Surrogate-model predictions

Compound & Space group & Case & Method & Remark & Result \\
\hline
monoclinic HfO2 & P21/c & Lu-Re pair (Lu(Hf)–Re(Hf)) & ML-DFT-HSE06 & - & complex binding energy (positive means attraction) for Lu(Hf)^- + Re(Hf)^2- → (Lu(Hf)-Re(Hf))^3- -0.42 eV \\
4H-SiC & P63mc & Cr-vacancy pair (Cr(C)–V(C)) & ML-predicted DFT-HSE06 & - & complex binding energy (positive means attraction) for Cr(C)^0 + V(C)^2- → (Cr(C)-V(C))^2- 2.39 eV \\
InGaZnO4 & P2/m & Na-Sn pair (Na(In)–Sn(Zn)), modeled as an ordered alloy & estimated DFT-HSE06 & shallow levels aren't counted & E_c − ε(2+/+) 2.92 eV \\
AlN & - & Zr-C pair (Zr(Al)–C(i)) & ML-estimated DFT-HSE06 & - & complex binding energy (positive means attraction) for Zr(Al)^+ + C(i)^4+ → (Zr(Al)-C(i))^5+ -1.99 eV \\
α-Al2O3 & R-3c & Ge on Al's site next to Sn on Al's site & ML-estimated DFT-HSE06 & - & complex binding energy (positive means attraction) for E_F at the VBM -0.45 eV \\
wurtzite GaN & P63mc & interstitial Cl next to interstitial Co & ML-estimated DFT-HSE06 & shallow levels aren't counted & ε(3+/2+) − E_v 0.72 eV \\
beta-Ga2O3 & C2/m & Ta-Mn pair (Ta(Ga)–Mn(i)) & ML-estimated DFT-HSE06 & - & complex binding energy (positive means attraction) for Ta(Ga)^+ + Mn(i)^+ → (Ta(Ga)-Mn(i))^2+ -0.1 eV \\
2H-WS2 & P63/mmc & Si-Li pair (Si(W)–Li(i)) & estimated DFT-HSE06 & - & complex binding energy (positive means attraction) for Si(W)^2- + Li(i)^+ → (Si(W)-Li(i))^- 1.28 eV \\
ZnTe & F-43m & As migration by the vacancy mechanism, zinc-blende, on Te's site, paired with a vacancy of Te, charge -1 & surrogate DFT-HSE06 & - & migration barrier 2.06 eV \\
zinc-blende ZnSe & F-43m & C on Se's site next to interstitial F & ML-estimated DFT-HSE06 & - & complex binding energy (positive means attraction) for C(Se)^0 + F(i)^- → (C(Se)-F(i))^- 0.9 eV \\
HfSiO4 & I41/amd & Re-O pair (Re(Si)–O(i)) & ML-estimated DFT-HSE06 & shallow levels aren't counted & ε(−/2−) − E_v 5.32 eV \\
monoclinic ZrO2 & P21/c & F on O's site next to interstitial Fe & ML-predicted DFT-HSE06 & shallow levels aren't counted & ε(4+/3+) − E_v 1.44 eV \\
cubic Sc2O3 & Ia-3 & vacancy-Cu pair (V(Sc)–Cu(i)) & surrogate DFT-HSE06 & shallow levels aren't counted & acceptor ionization energy (0/−) 1.62 eV \\
zircon-type ZrSiO4 & I41/amd & diffusion of the Cl(O)-V(O) complex, singly positive & estimated DFT-r2SCAN & - & migration barrier 4.14 eV \\
bixbyite Y2O3 & Ia-3 & P(i) migration, net charge +5 & surrogate DFT-r2SCAN & - & migration barrier 2.6 eV \\
HfZrO4 & Pc & Ag on Hf's site next to Na on Zr's site, an ordered alloy & surrogate DFT-HSE06 & - & complex binding energy (positive means attraction) for Ag(Hf)^- + Na(Zr)^- → (Ag(Hf)-Na(Zr))^2- 0.91 eV \\
BN & P63/mmc & Co migration by the interstitial mechanism, hexagonal, charge +3 & surrogate DFT-r2SCAN & - & migration barrier 0.63 eV \\
GaP & - & F(i) migration, singly positive & ML-predicted DFT-r2SCAN & - & migration barrier 1.53 eV \\
Si & - & N-Fe pair (N(Si)–Fe(i)) & estimated DFT-HSE06 & - & complex binding energy (positive means attraction) for neutral pair from neutral constituents 1.31 eV \\
bixbyite In2O3 & - & Ga-Sn pair (Ga(O)–Sn(In)) & estimated DFT-HSE06 & - & complex binding energy (positive means attraction) for Ga(O)^+ + Sn(In)^+ → (Ga(O)-Sn(In))^2+ -0.02 eV \\
argutite (GeO2) & - & C-Cd pair (C(O)–Cd(Ge)) & surrogate DFT-HSE06 & - & complex binding energy (positive means attraction) for C(O)^4+ + Cd(Ge)^2- → (C(O)-Cd(Ge))^2+ 4.51 eV \\
diamond-cubic Ge & Fd-3m & Zn on Ge's site next to Zn on Ge's site & estimated DFT-HSE06 & - & complex binding energy (positive means attraction) for Zn(Ge)^2- + Zn(Ge)^2- → (Zn(Ge)-Zn(Ge))^4- -1.45 eV \\
α-quartz SiO2 & - & Be-Li pair (Be(Si)–Li(i)) & surrogate DFT-HSE06 & shallow levels aren't counted & acceptor ionization energy (0/−) 1.76 eV \\
diamond-cubic C & Fd-3m & diffusion of the Nb(C)-V(C) complex, doubly positive & surrogate DFT-r2SCAN & - & migration barrier 9.45 eV \\